# Neural-network predictions for materials that may not exist (not first-principles results)

a-La0.34Hf0.33Al0.21Y0.12O1.66
functional: ML-r2SCAN+rVV10
remark: a learned potential made the glass
density (d): 6.66 g/cm^3

tetragonal ordered MgTe0.75Se0.25 (space group I-42m, no. 121)
functional: ML-r2SCAN+rVV10
formation energy per atom: -1.13 eV/atom

V2Sc3Pt2 (space group C2/m)
functional: ML-DFT-r2SCAN
ω_p: 1.97 eV

Fm-3m NaCl(100)/I-42d CuBSe2(101) interface, fit 2
functional: ML-r2SCAN+rVV10
remark: this method failed a lab check
work of separation W_sep: 0.30 J/m²